Approximate values from a learned model for real and hypothetical materials (not simulated directly).

When monoclinic Ga2In2Ca13Ba6 [P2_1/c] is calculated with ML-r2SCAN meta-GGA, the N(E_F) is 0.526 per eV per atom.

When tetragonal Ti2PaScO8 [I-4m2] is calculated with ML-r2SCAN shifted to the HSE06 gap, the RI at 589 nm (polarization ⊥ c) is 2.24.

We ran ML-r2SCAN+rVV10 shifted to the HSE06 gap on triclinic C6K12N2O2S [P-1] and found that its Abbe number V_d is 9.1.

When PtAuF6 [I-4] is calculated with ML-r2SCAN with spin–orbit coupling, the r2SCAN+SOC band gap is 0.79 eV.

When rhombohedral GaSb3P6O24 [R3] is calculated with ML-r2SCAN+U and HSE06, the effective g_33 along the optimum direction is 11 mV m/N.

When monoclinic MnSr2Sb [P2_1/m] is calculated with ML-r2SCAN meta-GGA, the incompressibility K is 31 GPa.

When orthorhombic Sc2SbP [Fdd2] is calculated with ML-r2SCAN meta-GGA, the DOS(E_F) (with SOC) is 0.145 per eV per atom.

We ran ML-r2SCAN meta-GGA on hexagonal AlPdRhTi [P-62m] and found that its absorptive part ε_2 of the complex permittivity for 633 nm light is 19.7.

We ran ML-r2SCAN meta-GGA on MgRh4Zn2Sn [P4/mmm] and found that its real part of the dielectric function at 633 nm is 0.1.

When orthorhombic SnSr3F2 [Cmcm] is calculated with ML-r2SCAN meta-GGA, the θ_Debye is 259 K.

When hexagonal GaIrTi [P6_3/mmc] is calculated with ML-r2SCAN meta-GGA, the max. phonon frequency is 301 cm⁻¹.

We ran ML-r2SCAN meta-GGA on BaNa24Sr3F32 [Cmm2] and found that its r2SCAN gap without SOC is 6.78 eV.

When orthorhombic Zn2CoZr [Pmmn] is calculated with ML-r2SCAN meta-GGA, the R at λ = 550 nm is 55.0 %.

We ran ML-r2SCAN+rVV10 on a Cu(110)/TbN(100) stack and found that its minimum distance across the interface d_min is 2.01 Å.

We ran ML-r2SCAN meta-GGA on NiRuZnSn [F-43m] and found that its spin-orbit-corrected cohesive energy E_coh is 3.92 eV per atom.

When I41md TaAs(103) on P63/mmc Tb(10-11) is calculated with ML-r2SCAN+rVV10, the work function of TaAs minus that of Tb is 1.62 eV.

When C3H8NNaO6S [P21/c] is calculated with ML-r2SCAN with spin–orbit coupling, the valence-band spin-splitting energy is 0.00 meV.

When cubic AgY5Se8 [F-43m] is calculated with ML-r2SCAN+rVV10, the average sound velocity is 1.88 km/s.

When Ca2Ni3Sb2 [C2/m] is calculated with ML-r2SCAN meta-GGA, the total solar absorptance of an opaque surface is 48.8 %.

We ran ML-r2SCAN+U on rhombohedral IrMn3ScLaSrO12 [R3m] and found that its incompressibility K is 183 GPa.

When monoclinic WSb2S [C2/m] is calculated with ML-r2SCAN meta-GGA, the ε″ (interband, 3 eV) is 15.6.

We ran ML-r2SCAN+rVV10 shifted to the HSE06 gap on C21H15FO2 [P21] and found that its static index of refraction (electronic only) is 1.84.

When tetragonal TiZnCu2S4 [I-4] is calculated with ML-r2SCAN meta-GGA, the predicted ∂E_g/∂(ln V) is -0.15 eV.

We ran ML-r2SCAN+rVV10 on Cu3Zn(OH)6Cl2 [P-3m1] (at 300 K) and found that its 100 × κ_C/(κ_P + κ_C) is 7.8.